Rough figures, taken from calculations and perturbed at random

With approximate HSE06, we obtain for the first-neighbour pair formed by the O_C substitutional defect and one F atom in an interstitial position in 4H-SiC a ε(+1/0) − E_V of 2.88 eV.